Machine-learning estimates, not calculations

Formula  Space group  System  Method  Result
rutile tin dioxide  -  Cu_Sn–Cu_i center  ML-predicted hybrid DFT (HSE06)  pair binding energy (neutral pair from neutral constituents, isolated defects minus complex) 4.95 eV
germania  No. 136  Va_Ge-mediated Mn_Ge diffusion, rutile, charge state -3  ML-estimated DFT (r2SCAN)  migration barrier 3 eV